Every entry in this file is a machine-learned estimate of what the listed functional would return, not a calculated or measured result. Some random noise has been added.

In the case of an extra titanium atom between lattice sites at an interface site in the a-Y₀.₈Al₀.₂O₁.₅/Si(100) stack (remark: an idealized interface; a learned potential made the glass), the solute segregation energy (energy with the dopant at its preferred interface site less that with it in the semiconductor) from surrogate r2SCAN is -1.2 eV.
For an interstitial lithium atom located at the Ge(111)/Zr boundary (remark: an idealized interface), the interface segregation energy (lowest-energy interface site minus semiconductor bulk site) at the surrogate r2SCAN level of theory is -1.2 eV.
The predicted energy of segregation (dopant at the optimal interface site minus dopant in the semiconductor) for nitrogen substituting for Ge in the interfacial region of YSi/Ge(100) (remark: an idealized interface), using surrogate r2SCAN, is -3.9 eV.
Q: What is the surrogate r2SCAN interfacial dopant segregation energy for the Fe_i defect at the buried interface of Pd (fcc)-covered SiGe(100) (remark: an idealized interface)? A: -1.7 eV.
For gallium occupying one Si site in the interfacial region of Zr₅Ge₃ (Mn5Si3 type)/Si(100) (remark: an idealized interface), we find the surrogate r2SCAN segregation energy per dopant atom to be -1.3 eV.
This section concerns titanium at an interstitial site at the junction of Ni₃Si and Ge(110) (remark: an idealized interface), whose bulk-to-interface transfer energy (dopant energy at the best interface site minus that in the semiconductor) in surrogate r2SCAN is -2.7 eV.
The entry for one tungsten atom in an interstitial position at the interface of Ge(100) with an overlayer of RuB₂ (remark: an idealized interface) records the surrogate r2SCAN segregation energy per dopant atom as -3.3 eV.
We report the surrogate r2SCAN minimum segregation energy (interface minus semiconductor interior, at the most favourable site) for a-Y₀.₈Ta₀.₂O₁.₇ on SiGe₃(001) with one chlorine atom in an interstitial position at the interface (remark: an idealized interface; a learned potential made the glass) as -3.4 eV.
With surrogate r2SCAN, the best-site segregation energy for the Hf_i defect at the interface of Ge(111) with an overlayer of ZrGe₂ (remark: an idealized interface) is -2.81 eV.
Applied to the aluminum-on-Si substitution sitting between the ErSb (rock salt) film and the Si(110) surface (remark: an idealized interface), surrogate r2SCAN gives the solute segregation energy (energy with the dopant at its preferred interface site less that with it in the semiconductor) as -0.82 eV.
